Surrogate-model predictions

Compound  Method  Remark  Work of separation [J/m²]
Im-3m V(110) on P63/mmc NiAs(10-11)  surrogate r2SCAN+rVV10  -  4.1
interface between Ce(111) and B-ended Ta$_2$B(001) (CuAl2 type)  surrogate r2SCAN+rVV10  this method has passed no lab check, and failed one on pairs that react  3.5